Estimates, from a fitted model

# ML-estimated band gap [eV]; ML-estimated energy of formation [eV/atom]
C2K0.1PdRb1.9 | 2.8 -0.03
Ag2S0.3Mo0.7I4O14 | 3.0 -0.59
Na2Cd3(B4S7)4 | 3.0 -0.61
In0.24Al0.76SnTe | 0.9 -0.35
Na3PrHgI8 | 2.6 -1.25
Ni0.2SbTeOs0.8 (space group P21/c, No. 14) | 0.26 -0.21
LiY0.74Lu0.26F4 | 10.8 -4.05
Sc9Cu3Sb10Te18 | 0.43 -0.79